Compound & Symmetry & Case & Functional & Four-phonon percentage of the total scattering rate of heat-carrying phonons \\
\hline
FeKP$_2$S$_7$ & No. 186 & at 300 kelvin & ML-r2SCAN & 22.4 \\
Ba$_4$S$_3$Se & No. 65 & at 300 kelvin & ML-r²SCAN+rVV10 & 8.5 \\
GaFeDy$_3$S$_7$ & No. 173 & at 300 kelvin & ML-r²SCAN+rVV10 & 12.4 \\
HgCa$_2$As$_2$ & No. 36 & at 300 kelvin & ML-r2SCAN & 11.2 \\
VMg$_2$BiO$_6$ & No. 63 & at 300 kelvin & ML-r2SCAN & 12.9 \\
WMo2Se6 & P-6m2 & at 300 K & ML-r²SCAN+rVV10 & 2.09 \\
BeY$_2$SF$_6$ & No. 166 & at 300 kelvin & ML-r2SCAN & 12.1 \\
CuBr$_2$ (copper dibromide) & No. 14 & at 300 kelvin & ML-r2SCAN & 17.1 \\